Surrogate-model predictions for known or invented materials (not first-principles results)

* RhAsO4(100) surface (I4_1md, #109), from the bulk band edges: ML-r²SCAN ionisation energy 6.54 eV
* GaMg2CuSe4 (I-42m, #121): ML-r2SCANh (remark: without LO-TO splitting) highest Γ-point phonon frequency 301 cm^-1